Approximate values from a learned model (not calculations):

Crystal  Space group  Case  Theory  Remark  Result
Be2SnO4  P4122  Be migration by the vacancy mechanism, charge: 2, path: the easiest  ML-HSE06 on a learned potential's paths  -  migration energy 1.07 eV
C15H16O4S  P-1, #2  -  ML-r2SCAN+rVV10  -  mh* 10.6 m0
AlCd2AgS4  Pmn21, #31  diffusion of interstitial silver, ion charge: 1, path: the easiest  ML-HSE06 on a learned potential's paths  -  migration energy 0.24 eV
orthorhombic perovskite-structured LaInO3(010)/Hf(0001) interface  -  -  ML-r2SCAN+rVV10 with HSE06 band edges  -  Schottky barrier Φn 0.93 eV
interface between NbIr and O-terminated diamond(100)  -  -  ML-r2SCAN with HSE06 band edges  this method failed a lab check  Schottky barrier Φn 3.37 eV
SrVO3 on Ge(111)  -  -  ML-r2SCAN with HSE06 band edges  this method failed a lab check  Schottky barrier Φn 0.41 eV
a-Mg0.51H0.28N0.13B0.08 (2.569 g/cc)  -  -  ML-r2SCAN+rVV10  a learned potential made the glass  formation energy per atom -0.25 eV/atom
TiHfSr6PoO9  P-4, #81  -  ML-DFT (r2SCAN)  -  shear modulus G 43.6 GPa
LiPd2Ge  Fm-3m  (110) surface  ML-RPBE  -  RPBE adsorption energy of OH -0.11 eV
Fm-3m LiI(110) on F-43m GaP(110), fit 2  -  -  ML-r2SCAN+rVV10  this method failed a lab check  work per unit area to separate the interface into two free surfaces 0.48 J/m^2
Cu3In3Sr6SeS2O9  P4/nmm, #129  at T = 300 K  ML-DFT (r2SCAN)  -  κL (isotopically pure) 1.60 W/(m·K)
Al4CuSc  P4/mmm, #123  -  ML-hybrid DFT (HSE06)  -  estimated band gap 0.00 eV